Estimates for ideal, clean interfaces

| Crystal | Method | Remark | W_sep [J m⁻²] |
|---|---|---|---|
| Cr5B3(001)/LaGaO3(100) interface | ML-estimated r²SCAN+rVV10 | this method failed a lab check: work of separation | 2.7 |
| Hf3AlN(001)/ZrSi2(021) interface | ML-estimated r²SCAN+rVV10 | - | 2.9 |
| Cmce Ga(001) on I-42m Cu2ZnGeS4(001) | ML-estimated r²SCAN+rVV10 | this method failed a lab check: work of separation | 0.8 |
| antifluorite-type Na2O(110) with a Cu(111) overlayer | ML-estimated r²SCAN+rVV10 | this method failed a lab check: a work of adhesion's change between two substrates | 1.1 |
| I4/mcm Pt3Ge(211) on Fm-3m ScSb(100) | ML-estimated r²SCAN+rVV10 | - | 2.2 |
| PtIn2(110)/Sm(0001) interface | ML-estimated r²SCAN+rVV10 | - | 2.5 |
| TiAlN2(001) [rock salt (100)]/ZrIr3(111) interface | ML-estimated r²SCAN+rVV10 | - | 3.6 |
| P-6m2 ZrTe(11-20) on Fm-3m Rh2P(100) | ML-estimated r²SCAN+rVV10 | - | 3.3 |